Estimates, from a fitted model

Columns: ML-estimated volume per atom [Å³]; ML-estimated bulk modulus K [GPa]; ML-estimated thermal conductivity [W/(m K)]; ML-estimated rigidity modulus [GPa]; ML-estimated Debye temperature [K]
Sr3AsO4F3, 14.89 75 1.5 35.7 360
RbZnCO3F, 13.95 58 1.3 26.3 340
TbTaS4, 21.4 74 1.6 31.9 260
KCr (P-6m2), 36.4 12.1 11 5.7 170
LiCa7Si3O12F3, 12.64 100 2.2 47.9 560
SiRu3 (P6_3/mmc), 13.15 272 20 115 430
Co3(AsO3)3H2O (P-1), 11.95 59 2.4 30.4 370
BaNb2F12 (P-1), 14.80 22.4 1.2 15.1 240
H12C20Br2N4O2, 11.27 11.8 2.8 5.9 260
CaCr2Si2O8, 11.33 123 3.5 71 640
KCoH2C3O7, 12.04 33.0 2.1 16.5 340
AlAs3Cl3F39, 14.21 9.2 1.1 5.3 190
AgB3P2S10, 20.6 20.5 2.0 12.3 250
C8H8Cu3Ag2O16, 11.40 22.8 1.6 9.3 260
Ba2Cu2Se2P2S13, 23.8 31.2 0.9 15.1 240
Sc5Te2Au2, 22.2 85 5.0 35.2 240